{"compound": "zirconium niobium oxide ZrNbO4", "space_group": "C2/m", "method": "ML-r2SCANh", "electronic permittivity": 5.08}
{"compound": "sodium zirconium iridium selenide Na2Zr3Ir2Se11", "space_group": "I4/mcm", "method": "ML-HSE06", "electronic permittivity": 8.6}
{"compound": "cesium cadmium hydride Cs2CdH4", "space_group": "Pnma", "method": "ML-HSE06", "electronic permittivity": 3.01}
{"compound": "VC4O4·2H2O", "space_group": "R-3", "method": "ML-r2SCAN+U+rVV10 and HSE06", "electronic permittivity": 2.82}
{"compound": "BaCuP2O7", "space_group": "P21/c", "method": "ML-r2SCAN and HSE06", "electronic permittivity": 2.79}
{"compound": "aluminum oxide Al16O23", "space_group": "Im-3", "method": "ML-r2SCAN+rVV10 and HSE06", "electronic permittivity": 3.03}
{"compound": "lanthanum manganese aluminum sulfide La3MnAlS7", "space_group": "P212121", "method": "ML-r2SCAN", "electronic permittivity by r2SCAN": 6.46}
{"compound": "Ba4AgFeO6", "space_group": "Cmcm", "method": "ML-HSE06", "electronic permittivity": 4.23}
{"compound": "Mg3ZnS4", "space_group": "P-43m", "method": "ML-r2SCAN", "electronic permittivity": 4.12}
{"compound": "nickel sulfide NiS2", "space_group": "Pa-3", "method": "ML-r2SCAN", "electronic permittivity": 10.6}
{"compound": "C15H10BBrF2N2", "space_group": "P-1", "method": "ML-r2SCAN and r2SCAN+rVV10", "electronic permittivity": 3.61}
{"compound": "NiAlW2O8", "space_group": "P2", "method": "ML-HSE06", "electronic permittivity": 5.37}